Machine-learning estimates for known or invented materials

## Sc3Ag8 in Im-3m
ML-r²SCAN results
C11: 121 GPa

## Ba2Li6LaSi8 in C2/m
ML-r²SCAN results
C11: 104 GPa